Approximate values from a learned model for possibly hypothetical materials (not calculations)

Crystal & Space group & System & Theory & Surface energy [J/m2] \\
\hline
Cr$_{6}$V$_{5}$Ti & Immm & (112) facet & ML-r2SCAN & 2.43 \\
Al$_{2}$Ca$_{6}$BS$_{6}$Cl$_{3}$O$_{3}$ & P2$_{1}$/c & (100) facet & ML-r2SCAN & 0.50 \\
CaAg5Sn & Pnma & (104) surface & ML-r2SCAN & 0.84 \\
AlPt$_{3}$V$_{12}$ & Pmmm & (112) facet & ML-PBEsol & 2.97 \\
AgSr2AlO4 & Pmn21 & (230) surface & ML-r2SCAN & 0.82 \\
SnPd$_{3}$Ba$_{2}$ & P-1 & (010) facet & ML-r2SCAN & 0.65 \\
Cr$_{2}$HfPr$_{3}$B$_{12}$ & C2/m & (110) facet & ML-r2SCAN & 2.36 \\
AlTc$_{3}$O & Pm-3m & (110) facet & ML-PBEsol & 2.06 \\